Properties predicted by machine learning for known or invented materials

We ran ML-r2SCAN on Sc2PdH2 (space group I4/mmm) and found that its product of resistivity and electron mean free path along the least favourable axis is 14.6 ×10⁻¹⁶ Ω m².
We ran ML-r2SCAN on CaYAgAu (space group F-43m) and found that its solar absorptance of an opaque sample is 33.7 %.
When RbV2S4 (space group R-3m) is calculated with ML-r2SCAN, the imaginary part of the interband dielectric function at 3 eV is 5.23.
When Mo3IrLa3 (space group C2/m) is calculated with ML-r2SCAN, the R(550 nm) is 56.0 %.
When GaSn2Se3 (space group Immm) is calculated with ML-r2SCAN+rVV10, the product of resistivity and electron mean free path along the least favourable axis is 35.0 ×10⁻¹⁶ Ω m².
When Ca2Ni2Ge (space group C2/m) is calculated with ML-r2SCAN, the ratio of bulk modulus to shear modulus is 2.19.
When Pt8Ga2As (space group P4/mmm) is calculated with ML-r2SCAN, the imaginary part of the interband dielectric function at 5 eV is 6.90.
When Mg5B6O2 (space group R-3m) is calculated with ML-r2SCAN, the width of the hyperbolic region is 0.231 eV.
We ran ML-r2SCAN on Mn2ZnGeS4 (space group Pmn21) and found that its unsigned hydrostatic piezo coefficient dh is 1.25 pC/N.
We ran ML-r2SCAN on Ba2ZnAl (space group R3m) and found that its daylight transmission at 10 nm thickness is 47.2 %.
When ordered Mg0.5Zn0.5Ru (space group P4mm) is calculated with ML-r2SCAN, the mean atomic volume is 14.8 Å³/atom.
When Na3VO4 (space group Pnma) is calculated with ML-r2SCAN, the estimated minimum direct energy gap is 4.36 eV.
When magnesium molybdate (MgMoO4) (space group P2/c) is calculated with ML-PBEsol+U, the absolute infrared intensity of the most intense band is 1383 km/mol.
We ran ML-r2SCAN+rVV10 on the Na2O (111)/Cu (111) interface (remark: this method failed a lab check) and found that its work of adhesion Wad (at most 2γ_metal) is 0.56 J m⁻².
We ran ML-r2SCAN on ScPd2Pt5 (space group I4/mmm) and found that its R(650 nm) is 68.4 %.
We ran ML-HSE06 on KBa(CO3)F (space group P-6c2) and found that its birefringence Δn is 0.090.